ML estimates for possibly hypothetical materials

ML-DFT-HSE06 run on Ba2Si4TeSeO16 in P21/c finished: predicted band gap = 4.84 eV
ML-DFT-HSE06 run on AgTl6NaF14 in P4/mbm finished: predicted band gap = 2.84 eV
ML-DFT-HSE06 run on CdAl4S7 in C2/m finished: predicted band gap = 2.84 eV
ML-DFT-HSE06 run on Li3In2(PO4)3 in R-3 finished: predicted band gap = 5.83 eV